{"formula": "Pd₃Be₃Mn₇TiSr₂O₂₄", "sg": "P1, no. 1", "xc": "ML-r2SCAN+U", "hole mass [m_e]": 6.0}
{"formula": "V2C on Si(001), with segregated Ge", "xc": "ML-r²SCAN", "interface energy [J/m²]": 1.47}
{"formula": "HfSr₂GeO₆ (211)", "sg": "I4/m, no. 87", "xc": "ML-r²SCAN", "surface energy [J/m2]": 1.43}
{"formula": "zirconium molybdate phosphate", "sg": "Pbcn, no. 60", "xc": "ML-r²SCAN", "hole mass [m_e]": 9.2}
{"formula": "Si3N4", "sg": "P63/m", "xc": "ML-r²SCAN", "electronic permittivity": 4.03}
{"formula": "In0.4375Ga0.5625P/GaP on GaP(110)", "xc": "ML-HSE06 + SOC", "remark": "this method failed a lab check", "electron barrier from the first layer into the second [eV]": 0.36}
{"formula": "Bi(0001) on BaO-ended BaZrO3(001) (cubic perovskite structure)", "xc": "ML-r2SCAN+rVV10 with HSE06 band edges", "electron barrier [eV]": 2.84}
{"formula": "CsZr₃O₁₉P₅", "sg": "Cm, no. 8", "xc": "ML-HSE", "electronic permittivity": 2.67}
{"formula": "SnTa₂ZrSb₂O₁₄", "sg": "P4/mmm, no. 123", "xc": "ML-HSE", "electronic permittivity": 4.18}
{"formula": "ordered Ga₀.₂₅Al₀.₇₅N", "sg": "Pm, no. 6", "case": "Al-site Mn", "xc": "an ML model of the study of a defect (r2SCAN, against HSE06's band edges)", "remark": "further charges may be stable", "defect's formation energy in mid-gap, under the growth that favours it [eV]": 1.49}
{"formula": "SrZr₄P₆O₂₄", "sg": "R3̄, no. 148", "case": "Sr-site Li", "xc": "ML-DD-RSH-CAM", "remark": "further charges may be stable", "transition level above valence band (+1/0) [eV]": 1.56}
{"formula": "silver(I) nitrate", "sg": "R3̄c, no. 167", "xc": "ML-HSE", "estimated band gap [eV]": 3.55}
{"formula": "InLaSe₂", "sg": "P2₁/m, no. 11", "xc": "ML-r2SCAN+rVV10", "formation energy [eV/atom]": -1.60}
{"formula": "TiInCu₃S₄", "sg": "P2₁/m, no. 11", "case": "S vacancy", "xc": "ML-HSE", "remark": "further charges may be stable", "transition level above valence band (0/-1) [eV]": 1.74}
{"formula": "BeMnTe₂", "sg": "R3m, no. 160", "case": "native Te interstitial, under the most favorable growth conditions for the defect", "xc": "ML-r2SCAN+rVV10 with HSE06 band edges", "remark": "further charges may be stable", "formation energy with Fermi level in mid gap [eV]": 2.29}
{"formula": "Cs6SnTePtAu", "sg": "P31", "xc": "ML-HSE", "estimated band gap [eV]": 0.88}
{"formula": "Ca(111) on Hf-ended SrHfO3(010) (orthorhombic perovskite structure)", "xc": "ML-r2SCAN+rVV10 with HSE06 band edges", "electron barrier [eV]": 0.81}
{"formula": "ordered Zn₀.₇₅Hg₀.₂₅S", "sg": "I4̄2m, no. 121", "xc": "ML-r2SCAN+rVV10", "estimated band gap [eV]": 1.72}
{"formula": "non-crystalline (Al₂O₃)₀.₃₆₅(MgO)₀.₃₆₅(Ta₂O₅)₀.₀₉₅(SiO₂)₀.₁₇₅", "xc": "ML-HSE", "remark": "a learned potential made the glass", "estimated gap with tail states [eV]": 5.22}
{"formula": "In₄ZnAs₄S", "sg": "R3m, no. 160", "case": "Zn on the In site", "xc": "ML-HSE", "remark": "further charges may be stable", "transition level above valence band (0/-1) [eV]": 0.02}
{"formula": "ReTi", "sg": "C2/m, no. 12", "xc": "ML-r²SCAN", "shear modulus [GPa]": 101}
{"formula": "Bi₂TbO₄Cl (001)", "sg": "P4/mmm, no. 123", "case": "from the bulk band edges", "xc": "ML-HSE", "remark": "4f levels left out", "ionization potential [eV]": 7.44}
{"formula": "InScSr₃Sb₄ (111̄)", "sg": "Cc, no. 9", "xc": "ML-r2SCAN+rVV10", "surface energy [J/m2]": 0.66}
{"formula": "1L MoSi₂N₄/TaS₂", "xc": "ML-r2SCAN+rVV10", "unrelaxed work of separation [J/m²]": 0.32}
{"formula": "Ga₂Sr₃As₄ (001)", "sg": "C2/c, no. 15", "xc": "ML-r²SCAN", "surface energy [J/m2]": 0.59}
{"formula": "hafnium(IV) nitride", "sg": "I4̄3d, no. 220", "case": "Hf-site Co", "xc": "ML-r2SCAN with HSE06 band edges", "remark": "further charges may be stable", "transition level above valence band (+1/0) [eV]": 0.11}
{"formula": "In₀.₈₇₅Ga₀.₁₂₅As₀.₈₁₂₅P₀.₁₈₇₅/GaSb heterostructure (substrate: InP(001))", "xc": "ML-HSE06 + SOC", "remark": "this method failed a lab check", "hole barrier from the first layer into the second [eV]": -0.82}
{"formula": "monolayer GeSe on Co(0001)", "xc": "ML-r2SCAN+rVV10", "unrelaxed work of separation [J/m²]": 2.50}
{"formula": "Ti5WO13", "sg": "P-1", "case": "F on O's site", "xc": "ML-r2SCAN with HSE06 band edges", "remark": "further charges may be stable", "transition level above valence band (+1/0) [eV]": 3.14}
{"formula": "non-crystalline Ir₃₇Au₄Si₅₉", "xc": "ML-r²SCAN", "remark": "a learned potential made the glass", "density [g/cm³]": 9.94}
{"formula": "cupric sulfide", "sg": "P6₃/m, no. 176", "xc": "ML-r2SCAN+rVV10", "estimated band gap [eV]": 0.00}
{"formula": "amorphous Sb26As7Te55S12", "xc": "an ML model of a learned potential", "density [g/cm³]": 5.63}